Q: What does ML-r2SCAN give for Sr3Ca6MoW2S12O6 (space group P2_1)?
A: The shear modulus is 22.3 GPa.

Task: estimate the ML-r²SCAN+rVV10 result for Sc5Sb4Te (space group R-3m).
Answer: shear modulus 42.9 GPa

Q: What does ML-r2SCAN give for Nb9Ir8Pd4 (space group Pmmm)?
A: The shear modulus is 105 GPa.

Q: What does ML-r2SCAN give for Pt4CuBe2 (space group I4/mmm)?
A: The shear modulus is 80 GPa.

Q: What does ML-r2SCAN give for Nd2Os2O7 (space group Fd-3m)?
A: The shear modulus is 84 GPa.

Q: What does ML-r2SCAN give for Ca3PC3 (space group P63/m)?
A: The shear modulus is 34.1 GPa.

Task: estimate the ML-r2SCAN result for Mg3SnO (space group Pm-3m).
Answer: shear modulus 49 GPa

Q: What does ML-r2SCAN give for TiOsZn (space group Cmcm)?
A: The shear modulus is 91 GPa.